Machine-learning estimates, not calculations

[ML-estimated HSE06] 2H-AlN, In atom occupying an Al lattice site adjacent to a Mn atom occupying an Al lattice site: Eb (neutral defects, positive means attraction) = 0.07 eV
[ML-HSE06] zincblende GaAs (F-43m), F atom occupying an As lattice site adjacent to a Ti atom occupying a Ga lattice site (remark: shallow levels aren't counted): charge-state transition level (2−/−) referenced to the VBM = 1.32 eV
[ML-HSE06] bixbyite In2O3 (Ia-3), Mg atom occupying an In lattice site adjacent to a Fe interstitial defect (remark: shallow levels aren't counted): charge-state transition level (0/+) referenced to the VBM = 2.44 eV
[ML-HSE06] sapphire (Al2O3), Ga atom occupying an O lattice site adjacent to a Sb atom occupying an Al lattice site (remark: shallow levels aren't counted): charge-state transition level (4−/3−) referenced to the VBM = 7.75 eV
[ML-predicted HSE06] α-quartz GeO2, Cd atom occupying a Ge lattice site adjacent to a Ni atom occupying a Ge lattice site: Eb (Cd_Ge′ + Ni_Ge^{×} → (Cd_Ge–Ni_Ge)′, positive means attraction) = 1.09 eV
[ML-predicted HSE06] HfO2 (Pca21), Si on Hf's site next to W on Hf's site (remark: shallow levels aren't counted): charge-state transition level (5−/4−) referenced to the VBM = 5.44 eV
[ML-HSE06] hexagonal La2O3, Be atom occupying a La lattice site adjacent to a F atom occupying an O lattice site (remark: shallow levels aren't counted): charge-state transition level (2−/0) referenced to the VBM = 4.9 eV
[ML-r2SCAN] Pt (Fm-3m), migration of the Zr_Pt–V_Pt pair, fcc: migration barrier = 1.62 eV
[ML-predicted HSE06] 4H-SiC (P6_3mc), H interstitial defect adjacent to a vanadium interstitial defect: Eb (neutral defects, positive means attraction) = 2.79 eV
[ML-HSE06] diamond cubic Si (Fd-3m), substitutional Cd adjacent to a Cl interstitial defect: Eb (Cd_Si^{×} + Cl_i^{•} → (Cd_Si–Cl_i)^{•}, positive means attraction) = 0.98 eV
[ML-estimated HSE06] anatase (TiO2), Mg atom occupying a Ti lattice site adjacent to a Cr interstitial defect: Eb (Fermi level at the host's own trapped hole's level, positive means attraction) = 0.29 eV
[ML-estimated HSE06] cubic Y2O3 (Ia-3), Mn on Y's site next to interstitial Li (remark: shallow levels aren't counted): charge-state transition level (2+/3+) referenced to the VBM = 0.33 eV
[ML-predicted HSE06] wurtzite ZnO (P63mc), Na on Zn's site next to Na on Zn's site (remark: shallow levels aren't counted): charge-state transition level (2−/−) under the CBM = 2.04 eV
[ML-r2SCAN] SrTiO3 (I4/mcm), diffusion of interstitial I, tetragonal, singly positive: migration barrier = 1.36 eV
[ML-estimated HSE06] diamond-cubic Ge, substitutional Ba adjacent to substitutional C (remark: shallow levels aren't counted): charge-state transition level (2−/−) referenced to the VBM = 0.71 eV
[surrogate HSE06] low quartz (SiO2), Y atom occupying a Si lattice site adjacent to a Si-site vacancy: Eb (p-type limit, EF = Ev, positive means attraction) = 3.89 eV